Approximate values from a learned model (not simulated directly).

* Au2TaF3 (C2/c): ML-r2SCAN reflectance (dip in reflectance) 27.3 %
* La24AlAs8Pt3 (I4): ML-r2SCAN+rVV10 reflectance (dip in reflectance) 35.9 %
* Ca$_{3}$MgPt$_{2}$ (Immm): ML-r2SCAN reflectance (dip in reflectance) 34.7 %
* La$_{4}$Co$_{3}$Ge$_{8}$ (Pmm2): ML-r2SCAN reflectance (dip in reflectance) 43.7 %
* Nb$_{12}$CoGe$_{10}$W$_{3}$ (C2/m): ML-r2SCAN reflectance (dip in reflectance) 48.0 %
* AuSbAs (P2$_{1}$3): ML-r2SCAN reflectance (dip in reflectance) 55.2 %
* LaY$_{2}$Al$_{9}$ (P3m1): ML-r2SCAN reflectance (dip in reflectance) 60.7 %
* La$_{6}$RhNbAu$_{2}$ (I$\bar{4}$): ML-r2SCAN reflectance (dip in reflectance) 50.0 %
* CaZr$_{2}$Ga (Cmcm): ML-r2SCAN reflectance (dip in reflectance) 48.0 %
* ScMgMn (P6$_{3}$/mmc): ML-r2SCAN reflectance (dip in reflectance) 45.3 %
* TaSc (Im$\bar{3}$): ML-r2SCAN reflectance (dip in reflectance) 49.8 %
* Li$_{5}$Si (P4/mmm): ML-r2SCAN reflectance (dip in reflectance) 38.6 %
* ZrNbSn2 (P4/mmm): ML-r2SCAN reflectance (dip in reflectance) 44.4 %
* Mn$_{2}$CoNi$_{2}$PtAl$_{2}$ (P$\bar{4}$m2): ML-r2SCAN reflectance (dip in reflectance) 38.2 %
* CrBi$_{3}$Pd$_{14}$Pb$_{3}$Au$_{2}$ (Cm): ML-r2SCAN reflectance (dip in reflectance) 55.3 %
* Nb$_{2}$RhCu (P4mm): ML-r2SCAN reflectance (dip in reflectance) 54.4 %
* BaYHfPt (Cmcm): ML-r2SCAN reflectance (dip in reflectance) 42.8 %
* In$_{3}$Ti$_{2}$N$_{5}$ (I4/mmm): ML-r2SCAN reflectance (dip in reflectance) 20.9 %
* Mg6RuZn (I4/mmm): ML-r2SCAN reflectance (dip in reflectance) 62.8 %
* Ba8Ni2Au3 (Cmmm): ML-r2SCAN reflectance (dip in reflectance) 34.0 %
* MgPd$_{3}$In$_{3}$ (R$\bar{3}$m): ML-r2SCAN reflectance (dip in reflectance) 33.6 %
* La$_{3}$RhGa$_{3}$Si$_{2}$ (P$\bar{6}$2m): ML-r2SCAN reflectance (dip in reflectance) 50.9 %
* Y$_{4}$As$_{2}$PTe (P2/m): ML-r2SCAN+rVV10 reflectance (dip in reflectance) 27.0 %
* LuCu2Ga (P63/mmc): ML-r2SCAN reflectance (dip in reflectance) 40.1 %